These notes report only estimates from a machine-learned model of what the named methods would give, not calculations or measurements. Some random noise has been added.

The table lists the ML-estimated DFT-HSE06 pairing energy for neutral defects (positive means attraction) for N on O's site next to Te on O's site in alpha-SnO (P4/nmm) as -0.03 eV.
Our ML-estimated DFT-r2SCAN estimate of the interfacial segregation energy for substitutional P at the interface that Si(110) forms with YCu5 (remark: an idealized interface) is -1.4 eV.
Going by ML-estimated DFT-HSE06, the E$_b$ (neutral defects, energy released on pairing) for a C-for-Ti substitution adjacent to a Pt interstitial defect (C$_{\mathrm{Ti}}$–Pt$_{\mathrm{i}}$) in rutile (TiO$_2$) should be about 1.7 eV.
For Sb on the Si sublattice at the interface of Si(111) with an overlayer of IrO2 (remark: an idealized interface), the ML-estimated DFT-r2SCAN interface segregation energy is about -2.0 eV.
Q: What is the ML-estimated DFT-HSE06 association energy (positive = bound) for neutral pair from neutral constituents for Mg on Ge's site next to Y on Si's site in zinc-blende SiGe (F-43m, an ordered alloy)? A: about 2.3 eV.
Checked the ML-estimated DFT-r2SCAN best-site segregation energy for an interstitial W atom at the junction of Li and Si(111) (remark: an idealized interface) and got -0.6 eV.
In this work, the interfacial segregation energy for interstitial Ru placed at the Pt2Si (ThH2 type)-on-SiGe(100) interface (remark: an idealized interface) at the ML-estimated DFT-r2SCAN level is -1.0 eV.
We report the ML-estimated DFT-HSE06 binding energy (positive if they attract) (between neutral defects) for a defect pair of the Fe interstitial and a Pd-on-Ge substitution (Fe_i–Pd_Ge) in zinc-blende Si0.5Ge0.5 (ordered alloy phase) as about 1.44 eV.
If you need the film-substrate work of separation (including relaxation, with the impurity remaining on the surface where it is more stable) for an overlayer of Pd(111) on MoB2(10-14) with 2.9 atoms of S per square nanometre at the buried interface (remark: not checked against measurements), ML-estimated DFT-r2SCAN gives 2.59 J m-2.
When the Si_O–Sb_Al pair in θ-Al₂O₃ (C2/m) is treated with ML-estimated DFT-HSE06, the binding energy (neutral pair from neutral constituents, energy cost of separating the pair) is 3.69 eV.
The ML-estimated DFT-HSE06 Eb (neutral defects, positive means attraction) for sodium in an interstitial position paired with platinum on a lattice site in diamond-cubic Ge (No. 227) is about 1.1 eV.
If ML-estimated DFT-r2SCAN is used for NbNi3 on Si(100) with the Cr_i defect at the interface (remark: an idealized interface), the resulting bulk-to-interface segregation energy is about -1.6 eV.
When Cu at an interstitial site attached to a single Bi2V defect in α-Ge (remark: all defects neutral) is treated with ML-estimated DFT-HSE06, the binding energy of the added interstitial is 2.53 eV.
Applied to the Sc–Ni complex (Sc_Ge–Ni_i) in zincblende SiGe (alloy in an ordered configuration), ML-estimated DFT-HSE06 gives the binding energy E_b for neutral defects (energy cost of separating the pair) as 2.78 eV.
The predicted binding energy (positive if they attract) (between neutral defects) for a platinum-on-germanium substitution adjacent to a gallium-on-germanium substitution (Pt_Ge–Ga_Ge) in quartz-type GeO2, using ML-estimated DFT-HSE06, is 1.7 eV.
